# Neural-network predictions for possibly hypothetical materials

a-B$_{0.72}$Sr$_{0.16}$W$_{0.12}$O$_{1.6}$ by ML-r2SCAN+rVV10 (remark: a learned potential made the glass) -> material density 3.35 g/cm^3
amorphous Bi65Zr31Al4 oxide by ML-r2SCAN+rVV10 (remark: a learned potential made the glass) -> material density 7.43 g/cm^3
amorphous Mo$_{0.59}$Al$_{0.31}$Ni$_{0.1}$ alloy by ML-r²SCAN (remark: a learned potential made the glass) -> material density 7.83 g/cm^3
amorphous Ni42Fe27B25Si6 by ML-r²SCAN (remark: a learned potential made the glass) -> material density 7.54 g/cm^3